ML-r2SCAN gives Zr5GaSb3 [P63/mcm] an unscreened plasma frequency of 2.39 eV.

ML-r2SCAN gives a (114)-oriented Fe6SrPt surface [I4/mmm] a WF of 3.51 eV.

ML-r2SCAN+rVV10 predicts that HfSi2(010) (Cmcm)/PaN(100) (Fm-3m) (remark: this method failed a lab check) has an interface separation energy of 3.08 J/m^2.

ML-r2SCAN with HSE06 band edges predicts that Ga2AsSb(001) contacted by Sc3CoC4 (remark: this method failed a lab check) has an electron injection barrier of -0.05 eV.

ML-r2SCAN gives BaRh2Cu [R-3m] an unscreened plasma frequency of 2.94 eV.

ML-r2SCAN+rVV10 gives aluminum zirconium hafnium silicon oxynitride glass (Al0.33Zr0.3Hf0.2Si0.17O1.598N0.158) (remark: a learned potential made the glass) a Young's modulus of 135 GPa.

ML-r2SCAN with HSE06 band edges predicts that Co on Bi's site in YPdBi [F-43m] (in the growth that favours it most) (remark: further charges may be stable) has a defect formation energy at mid-gap of 2.13 eV.

ML-r2SCAN predicts that a dilute La solute in indium (In) [I4/mmm] has a heat of solution ΔH_sol from the pure element of -1.88 eV.